ML estimates:

With ML-r²SCAN+rVV10, we obtain for the trigonal BiPO4(10-10)/cubic BaS(100) interface a smallest cross-interface atomic separation of 2.5 angstrom. Calculations on I-42d MgSiAs2(110) on P21/m ZrS3(001) with ML-r²SCAN+rVV10 yield a smallest cross-interface atomic separation of 2.5 angstrom. Calculations on the cubic TiRe(100)/cubic KCl(100) interface with ML-r²SCAN+rVV10 yield a smallest cross-interface atomic separation of 2.7 angstrom. With ML-r²SCAN+rVV10, we obtain for the cubic Pb(111)/trigonal BaMg2P2(10-11) interface, fit 3 a smallest cross-interface atomic separation of 2.9 angstrom. With ML-r²SCAN+rVV10, we obtain for the tetragonal CrO2(100)/hexagonal Si3N4(10-10) interface a smallest cross-interface atomic separation of 1.6 angstrom. With ML-r²SCAN+rVV10, we obtain for the cubic Mo3Ga(111)/orthorhombic HfSi(001) interface a smallest cross-interface atomic separation of 2.4 angstrom. Calculations on the tetragonal Pb2ZrTiO6(110) [perovskite (100)]/rhombohedral LiTaO3(11-20) interface with ML-r²SCAN+rVV10 yield a smallest cross-interface atomic separation of 1.9 angstrom. Calculations on the orthorhombic Bi2Al4O9(100)/cubic RuSi(100) interface, fit 2 with ML-r²SCAN+rVV10 yield a smallest cross-interface atomic separation of 1.8 angstrom. With ML-r²SCAN+rVV10, we obtain for the tetragonal LaSF(001)/tetragonal Ba2OTe(001) interface a smallest cross-interface atomic separation of 3.4 angstrom. With ML-r²SCAN+rVV10, we obtain for the rhombohedral NaErS2(10-14)/tetragonal InGaP2(001) [zincblende (100)] interface, fit 2 a smallest cross-interface atomic separation of 2.5 angstrom. Calculations on the tetragonal Mo3B2(100)/hexagonal MoTe2(0001) interface with ML-r²SCAN+rVV10 yield a smallest cross-interface atomic separation of 2.6 angstrom. With ML-r²SCAN+rVV10, we obtain for the hexagonal MnAs(10-10)/rhombohedral SrCN2(01-12) interface, fit 2 a smallest cross-interface atomic separation of 2.1 angstrom. With ML-r²SCAN+rVV10, we obtain for the hexagonal BaAl2O4(0001)/orthorhombic SrZnO2(001) interface a smallest cross-interface atomic separation of 1.8 angstrom. With ML-r²SCAN+rVV10, we obtain for the orthorhombic PbO(100)/cubic SrTiO3(110) interface a smallest cross-interface atomic separation of 3.1 angstrom. With ML-r²SCAN+rVV10, we obtain for the hexagonal Mo2GaC(0001)/trigonal Ta2N(0001) interface a smallest cross-interface atomic separation of 2.6 angstrom. With ML-r²SCAN+rVV10, we obtain for the tetragonal AgInS2(110)/InSe(0001) (P63/mmc) interface a smallest cross-interface atomic separation of 3.3 angstrom. Calculations on the hexagonal MoP(10-10)/cubic TmAu(100) interface with ML-r²SCAN+rVV10 yield a smallest cross-interface atomic separation of 2.7 angstrom. Calculations on the rhombohedral GeSb2Te4(0001)/orthorhombic MgTi2O5(001) interface with ML-r²SCAN+rVV10 yield a smallest cross-interface atomic separation of 3.1 angstrom. With ML-r²SCAN+rVV10, we obtain for the tetragonal CuInSe2(101)/cubic BeS(111)A interface, fit 2 a smallest cross-interface atomic separation of 2.2 angstrom. Calculations on P63mc AlN(11-20) on Fm-3m Au(111) with ML-r²SCAN+rVV10 yield a smallest cross-interface atomic separation of 2.2 angstrom. Calculations on the cubic Li3NbO4(110)/cubic Ta(110) interface, fit 2 with ML-r²SCAN+rVV10 yield a smallest cross-interface atomic separation of 2.1 angstrom. Calculations on the orthorhombic ThS2(100)/cubic BaS(100) interface with ML-r²SCAN+rVV10 yield a smallest cross-interface atomic separation of 3.1 angstrom. With ML-r²SCAN+rVV10, we obtain for the hexagonal C(0001)/cubic ZnTe(110) interface a smallest cross-interface atomic separation of 3.6 angstrom. With ML-r²SCAN+rVV10, we obtain for the hexagonal InN(11-20)/orthorhombic Gd3NbO7(100) interface a smallest cross-interface atomic separation of 2.1 angstrom. Calculations on the cubic CsF(110)/6H SiC(0001)A interface, fit 2 with ML-r²SCAN+rVV10 yield a smallest cross-interface atomic separation of 1.7 angstrom. With ML-r²SCAN+rVV10, we obtain for the cubic PbF2(110)/tetragonal Nb3Si2(100) interface, fit 3 a smallest cross-interface atomic separation of 2.0 angstrom. With ML-r²SCAN+rVV10, we obtain for Fm-3m BaF2(111) on P63/mmc Nd(0001) a smallest cross-interface atomic separation of 2.5 angstrom. Calculations on the rhombohedral Al2O3(0001)/cubic PbSe(100) interface with ML-r²SCAN+rVV10 yield a smallest cross-interface atomic separation of 2.5 angstrom. Calculations on the cubic K2SiF6(111)/tetragonal ZrAl3(001) interface with ML-r²SCAN+rVV10 yield a smallest cross-interface atomic separation of 2.6 angstrom. With ML-r²SCAN+rVV10, we obtain for the tetragonal Hf2Si(001)/tetragonal Mo2N(001) interface a smallest cross-interface atomic separation of 2.2 angstrom. Calculations on the orthorhombic CsPbBr3(010)/cubic BN(110) interface, fit 2 with ML-r²SCAN+rVV10 yield a smallest cross-interface atomic separation of 2.3 angstrom. With ML-r²SCAN+rVV10, we obtain for the orthorhombic RuAs2(101)/hexagonal WN(10-10) interface a smallest cross-interface atomic separation of 2.1 angstrom.